{"compound": "Li12Na3KSi4O16", "space_group": "I4/m", "method": "ML-r2SCAN", "bulk modulus K [GPa]": 76}
{"compound": "Al4Ba5Te4S7", "space_group": "Imm2", "method": "ML-r2SCAN+rVV10", "bulk modulus K [GPa]": 37}
{"compound": "Ag4GeP10", "space_group": "R3m", "method": "ML-r2SCAN", "bulk modulus K [GPa]": 69}
{"compound": "Rb4Li3AgSe4", "space_group": "Pmm2", "method": "ML-r2SCAN", "bulk modulus K [GPa]": 24}